{"formula": "tetragonal SrMnPt2", "sg": "P4/mmm, #123", "case": "(211)-oriented surface", "xc": "ML-DFT-r2SCAN", "surface energy [J/m²]": 0.9}
{"formula": "orthorhombic Na2MnSe2", "sg": "Pmn21, #31", "case": "at T = 300 K", "xc": "ML-r2SCAN+rVV10", "isotopically pure lattice thermal conductivity [W/(m K)]": 1.4}
{"formula": "rhombohedral Mg8SiGe3O16", "sg": "R32, #155", "xc": "ML-HSE06 with spin-orbit coupling where it matters, over all directions", "mean electron mass [electron masses]": 0.4}
{"formula": "Hf3Zr3Ga6Ni2Au4", "sg": "P-62m", "xc": "ML-DFT-r2SCAN", "shear modulus [GPa]": 68}
{"formula": "Na0.5Ag0.5TaO3/Sr0.5Pb0.5Hf0.75Sn0.25O3 on LaGaO3(001)", "xc": "an ML model of a dielectric-dependent hybrid+SOC", "remark": "this method failed a lab check", "electron barrier from the first layer into the second [eV]": 1.0}
{"formula": "orthorhombic BaW2O6", "sg": "Ibam, #72", "case": "at T = 300 K", "xc": "ML-DFT-r2SCAN", "isotopically pure lattice thermal conductivity [W/(m K)]": 5}
{"formula": "orthorhombic VOF3", "sg": "Cmc21, #36", "xc": "ML-r2SCAN+rVV10", "energy of formation [eV per atom]": -2.9}
{"formula": "orthorhombic SrPd2Bi", "sg": "Pmmn, #59", "xc": "ML-DFT-r2SCAN", "resistivity at 300 K [μΩ cm]": 35}
{"formula": "Y2Pt2Ga", "sg": "P4/mbm", "xc": "ML-DFT-r2SCAN", "shear modulus [GPa]": 36}
{"formula": "a-Zr0.54Al0.23Hf0.16Y0.07O1.54N0.21", "xc": "ML-r2SCAN with HSE06's shift", "remark": "a learned potential made the glass; this method failed a lab check", "predicted Tauc gap [eV]": 4.1}
{"formula": "hexagonal Zn3O2", "sg": "P63/mmc, #194", "xc": "ML-DFT-HSE06", "predicted band gap [eV]": 0.0}
{"formula": "NaCuPt2O6", "sg": "Cmmm", "xc": "ML-r2SCAN+U", "energy of formation [eV per atom]": -0.9}
{"formula": "WB2/InAlP2(110) Schottky contact", "xc": "ML-DFT-r2SCAN", "interface energy [J/m²]": 1.7}
{"formula": "a-Si14As34Sb17Te14Se21 (at.%)", "xc": "ML-DFT-HSE06", "remark": "a learned potential made the glass", "predicted gap without tail states [eV]": 1.7}
{"formula": "1L-TiS3 contacted by PtTe", "xc": "ML-r2SCAN+rVV10 with HSE06 band edges", "remark": "this method failed a lab check", "electron barrier [eV]": 0.4}
{"formula": "LuBi3O4F4", "sg": "Amm2", "xc": "ML-r2SCAN+rVV10", "hole mass [m_e]": 2.5}
{"formula": "cubic Ti7SiN8", "sg": "Fm-3m, #225", "xc": "ML-DFT-r2SCAN", "mean linear thermal expansion at 300 K [ppm/K]": 8}
{"formula": "Ir(111) on V-ended V3Si(001) (A15 structure)", "xc": "ML-r2SCAN+rVV10", "remark": "this method failed a lab check", "work of separation [J/m²]": 5.3}
{"formula": "1L-Bi2Te3 contacted by Ir(110)", "xc": "ML-r2SCAN+rVV10", "unrelaxed work of separation [J/m²]": 3.1}
{"formula": "a-Al2O3–ZnO–SiO2–HfO2 (25 mol% Al2O3, 37.5 mol% ZnO, 25 mol% SiO2, 12.5 mol% HfO2)", "xc": "ML-DFT-r2SCAN", "remark": "a learned potential made the glass", "static dielectric constant": 10}
{"formula": "monolayer GaS on Ir(100)", "xc": "ML-r2SCAN+rVV10", "unrelaxed work of separation [J/m²]": 1.4}
{"formula": "monoclinic Ca5PbS6", "sg": "C2/m, #12", "case": "Li_Ca defect", "xc": "ML-r2SCAN with HSE06 band edges", "remark": "further charges may be stable", "transition level above valence band (0/-1) [eV]": 0.3}
{"formula": "cubic ZrN", "sg": "Fm-3m, #225", "case": "(100)-oriented surface", "xc": "an ML model of the study of adsorption in HSE06 (starting from r2SCAN's structures)", "adsorption energy of OH by HSE06 [eV]": -1.5}
{"formula": "tetragonal MgSiAs2", "sg": "I-42d, #122", "case": "V_Si defect", "xc": "ML-r2SCAN with HSE06 band edges", "remark": "further charges may be stable", "transition level above valence band (+1/0) [eV]": 0.6}